Rough figures, taken from calculations and perturbed at random

Calculations on Sb migration by the interstitial mechanism in AlAs (space group F-43m) (zinc-blende, charge +1) with approximate HSE06 hybrid DFT yield a migration barrier in all three dimensions of 1 eV.
With approximate r2SCAN meta-GGA, we obtain for Cu$_{i}$ diffusion in corundum aluminum oxide (space group R$\bar{3}$c) (q=+2, unpaired electrons: 1) a migration barrier in all three dimensions of 2.55 eV.
Calculations on Br$_{i}$ diffusion in gallium(III) phosphide (q=-1) with approximate HSE06 hybrid DFT (remark: The lowest form's or the saddle's largest moves, in the smaller cell and then in HSE06, add up to over 0.8 Å, so HSE06's value is less sure) yield a migration barrier in all three dimensions of 0.95 eV.
Calculations on As-vacancy-assisted migration of As-site P in zinc blende boron arsenide (space group F$\bar{4}$3m) (q=+1) with approximate r2SCAN meta-GGA (remark: r2SCAN's barrier changed by +0.53 eV from the smaller supercell to the larger, so it may not be converged in the cell's size; The final single points moved r2SCAN's barrier by -0.16 eV, so it depends on the k-points, or on which electronic state a run finds; In r2SCAN the search met a form with two or more host atoms on other elements' sites, 4.3 eV under the path's top; In r2SCAN a state with 2 unpaired electrons is lower at the lowest form or the saddle, and no path was calculated in it) yield a migration barrier in all three dimensions of 6.3 eV.
Calculations on He$_{i}$ diffusion in rutile germania (space group P4$_2$/mnm) (q=0) with approximate HSE06 hybrid DFT yield an E$_m$ along [0 0 1] of 0.9 eV.
Calculations on O$_{i}$ diffusion in 3C-silicon carbide (space group F$\bar{4}$3m) (q=0) with approximate HSE06 hybrid DFT (remark: r2SCAN's barrier changed by +0.33 eV from the smaller supercell to the larger, so it may not be converged in the cell's size) yield a migration barrier in all three dimensions of 2.97 eV.
With approximate r2SCAN meta-GGA, we obtain for Br$_{i}$ diffusion in monoclinic hafnia (space group P2$_1$/c) (q=-1) (remark: The r2SCAN search in 240 sites also met a path whose top is at only about 1.2 eV) a migration barrier within the (1 0 0) plane of 1.48 eV.